Estimated by a model fitted to DFT

Formula  Symmetry  Case  Method  Remark  Result
ZnO  -  diffusion of oxygen-site silicon via oxygen vacancies, net charge 0  ML-estimated DFT-r2SCAN  -  migration barrier 2.18 eV
hexagonal BN  -  N_B–F_N center  ML-predicted DFT-HSE06  shallow levels aren't counted  transition level above valence band (0/-1) 4.83 eV
4H-SiC  -  O_i–Zn_Si center  estimated DFT-HSE06  shallow levels aren't counted  transition level above valence band (0/-1) 0.75 eV
cubic Y2O3  Ia-3  Mo_Y–F_O center  ML-DFT-HSE06  -  binding energy (positive if they attract) (F_O(0) + Mo_Y(-1) → F_O–Mo_Y(-1)) 0.82 eV
monoclinic HfO2  -  Be_i–Si_Hf center  surrogate DFT-HSE06  -  binding energy (positive if they attract) (between neutral defects) 2.04 eV
ceria (CeO2)  -  Cl_i–Ba_Ce center  ML-predicted DFT-HSE06  -  binding energy (positive if they attract) (Ba_Ce(-2) + Cl_i(-1) → Ba_Ce–Cl_i(-3)) 0.41 eV
AlAs  -  H_i–C_Al center  ML-estimated DFT-HSE06  -  binding energy (positive if they attract) (Fermi level at the valence band's top) 0.46 eV
CdTe  -  Li_i–As_Te center  estimated DFT-HSE06  -  binding energy (positive if they attract) (between neutral defects) 1.85 eV
YOF  R-3m  Lu migration by the vacancy mechanism, rhombohedral, on Y's site, paired with a vacancy of Y, charge -3  ML-predicted DFT-r2SCAN  -  migration barrier 3.13 eV
bixbyite Sc2O3  -  O_Sc–C_O center  ML-predicted DFT-HSE06  shallow levels aren't counted  transition level above valence band (+1/0) 3.29 eV
alpha-quartz SiO2  P3221  Zn on Si's site next to a vacancy of Si  ML-DFT-HSE06  shallow levels aren't counted  transition level above valence band (-1/-2) 3.35 eV
Si  -  N_i–Mg_Si center  ML-DFT-HSE06  -  binding energy (positive if they attract) (Fermi level at the valence band's top) 1.78 eV